Machine-learning estimates, not calculations

The scandium-iron pair (Sc_{Hf}–Feᵢ) in Hf1 O4 Zr1 in Pc, #7 (modeled as an ordered alloy) was studied in estimated HSE06 (remark: shallow levels aren't counted), where its transition level ε(−/0) measured down from the CBM equals 1.7 eV.
O on Si's site next to Sn on Si's site in diamond cubic Si in Fd-3m was studied in estimated HSE06 (remark: shallow levels aren't counted), where its transition level ε(+/2+) measured from the VBM equals 0.21 eV.
Within ML-estimated HSE06, the gallium-fluorine pair (Ga_{O}–Fᵢ) in cubic Y₂O₃ (remark: shallow levels aren't counted) is found to have a transition level ε(−/0) measured down from the CBM of 1.99 eV.
Within estimated HSE06, the calcium-molybdenum pair (CaW–MoW) in 2H-WSe₂ (remark: shallow levels aren't counted) is found to have a transition level ε(2−/−) measured from the VBM of 0.74 eV.